ML estimates for materials that may not exist:

Within ML-RPBE, the (201) surface of La5CoBi2 (Pbam) is found to have a NH2 adsorption energy using the revised PBE functional of Hammer, Hansen and Nørskov of -1.2 eV.

Within ML-r²SCAN+D3, non-crystalline Ga0.08Si0.14Sb0.06Se0.72 (remark: a learned potential made the glass) is found to have an energy of formation of -0.3 eV atom⁻¹.

Within ML-r²SCAN+rVV10 with HSE06 band edges, the tetragonal TaRu (110)/tetragonal CuAlS2 (110) interface (remark: this method failed a lab check) is found to have an n-type Schottky barrier of 1.3 eV.

a cubic TlCl (100)/orthorhombic CsCuO (010) heterostructure, fit 4 was studied in ML-r²SCAN+rVV10 with HSE06 band edges, where its Ev(film) - Ev(substrate) equals -1.3 eV.

Within ML-r²SCAN+rVV10, the (100) surface of monoclinic Cs2Cd2Po2S (#12) is found to have a specific surface energy of 0.3 J/m^2.

triclinic KCa3LaZn2F14 (#2) was studied in ML-PBE0 (remark: without LO-TO splitting), where its top zone-centre optical mode equals 485 cm⁻¹.

non-crystalline Al0.97Ba0.03O1.48 was studied in ML-r²SCAN+rVV10 (remark: a learned potential made the glass), where its formation energy E_f equals -3.2 eV atom⁻¹.

Within an ML model of a dielectric-dependent hybrid+SOC, a SrSnO3/LaAl0.25Sc0.75O3 heterostructure on BaHf0.25Ti0.75O3(001) (remark: this method failed a lab check) is found to have an Ev(first layer) - Ev(second layer) of -0.7 eV.

monoclinic BeZn7C4 (#12) was studied in ML-r2SCAN meta-GGA, where its formation enthalpy equals 0.1 eV atom⁻¹.

Within ML-r²SCAN+rVV10, the monolayer PdS2/Ti (10-10) interface is found to have an unrelaxed separation energy per unit area of 7.5 J/m^2.

Within ML-r²SCAN+rVV10 with HSE06 band edges, I4/mcm Ta2B(001) on Fm-3m LaN(100) (remark: this method failed a lab check) is found to have an n-type Schottky barrier of -0.6 eV.

a rhombohedral MoS2 (0001)/cubic Li3NbO4 (110) heterostructure was studied in ML-r²SCAN+rVV10 with HSE06 band edges, where its Ev(film) - Ev(substrate) equals 1.6 eV.

Within ML-HSE06 hybrid DFT, the (100) surface of monoclinic TmSc3O6 (#14) (from the bulk band edges) (remark: 4f levels left out) is found to have an ionization energy of 7.0 eV.

Within ML-r2SCAN meta-GGA, orthorhombic Sr2Rh4Bi3 (#64) is found to have a formation enthalpy of -0.4 eV atom⁻¹.

orthorhombic La7In2RuRh (#55) was studied in ML-r2SCAN meta-GGA, where its modulus of rigidity equals 18 GPa.

orthorhombic La6N3S4Br (#62) was studied in ML-r2SCAN meta-GGA, where its hole effective mass mh* equals 2.9 mₑ.